Properties predicted by machine learning for known or invented materials (not calculations)

[ML-r2SCAN] monoclinic Ga₂Ti₂O₇ [P2/m, #10], temperature: 300: average LTC at 300 K excluding isotope scattering, from r2SCAN Boltzmann transport calculations = 6.0 W/(m·K)
[ML-r2SCAN] triclinic C₁₅H₁₉N [P1̄, #2]: average LTC at 300 K excluding isotope scattering, from r2SCAN Boltzmann transport calculations = 1.56 W/(m·K)
[ML-r²SCAN+rVV10] tetragonal AuGaS₂ [P4/n, #85], T = 300 K: kL (no isotope scattering) = 3.8 W/(m·K)
[ML-r²SCAN+rVV10] triclinic CuH₁₉C₁₅NCl₃O₅ [P1̄, #2], T = 300 K: kL (no isotope scattering) = 1.28 W/(m·K)
[ML-r²SCAN+rVV10] rhombohedral ZnYAsSe [R3m, #160]: average LTC at 300 K excluding isotope scattering, from r2SCAN Boltzmann transport calculations = 4.6 W/(m·K)
[ML-r²SCAN+U] MgFe2(PO4)2 [P1], at 300 K: kL (no isotope scattering) = 4.8 W/(m·K)
[ML-r²SCAN+rVV10] monoclinic Rb₂ZnSiTe₃S [Cm, #8], T = 300 K: kL (no isotope scattering) = 0.77 W/(m·K)
[ML-r²SCAN+rVV10] MgSi2HgGeSe5 [Cc], temperature: 300: average LTC at 300 K excluding isotope scattering, from r2SCAN Boltzmann transport calculations = 0.66 W/(m·K)
[ML-r²SCAN+rVV10] monoclinic Se₂S [C2, #5], temperature: 300: average LTC at 300 K excluding isotope scattering, from r2SCAN Boltzmann transport calculations = 1.73 W/(m·K)
[ML-r²SCAN+rVV10] Cu2HfTeSeS [C2/m], at 300 K: kL (no isotope scattering) = 2.66 W/(m·K)
[ML-r²SCAN+rVV10] orthorhombic Ga₃Sb₂As [Cmc2₁, #36]: average LTC at 300 K excluding isotope scattering, from r2SCAN Boltzmann transport calculations = 19.6 W/(m·K)
[ML-r²SCAN+rVV10] tetragonal Ca₄P₂Te [I4̄2d, #122], temperature: 300: average LTC at 300 K excluding isotope scattering, from r2SCAN Boltzmann transport calculations = 2.05 W/(m·K)